Task: estimate the ML-r²SCAN result for amorphous silicon aluminum yttrium oxynitride (Al/(Si+Al+Y) = 0.28, Y/(Si+Al+Y) = 0.23, N/(N+O) = 0.38) (remark: a learned potential made the glass).
Answer: formation energy -2.42 eV/atom

Task: estimate the ML-r²SCAN result for the (100) surface of AgCo2F7 (space group C2/c).
Answer: surface energy 0.40 J/m2

Task: estimate the ML-r2SCAN+rVV10 with HSE06 band edges result for Rh(001)/zabuyelite-type Li2CO3(001).
Answer: electron barrier 4.19 eV

Task: estimate the ML-DD-RSH-CAM result for interstitial Li (Li_{i}) in LiHfF5 (space group Cmce) (remark: further charges may be stable).
Answer: transition level above valence band (+1/0) 8.97 eV

Task: estimate the ML-r2SCAN+rVV10 result for a-Zn0.85Si0.15O1.15 (remark: a learned potential made the glass).
Answer: Young's modulus 86 GPa

Q: What does ML-r²SCAN give for lanthanum gallate (space group P63cm)?
A: The mean lattice thermal conductivity with one isotope of each element at 300 K by the Boltzmann equation in r2SCAN is 5.7 W/(m K).

Task: estimate the ML-r2SCAN+rVV10 result for Al2GeSe (space group I-42d).
Answer: mean linear thermal expansion at 300 K 6.2 ppm/K

Q: What does ML-r2SCAN+rVV10 with HSE06 band edges give for orthorhombic RuSb2(010) covered by fcc Rh(111) (remark: this method failed a lab check)?
A: The electron barrier is -0.12 eV.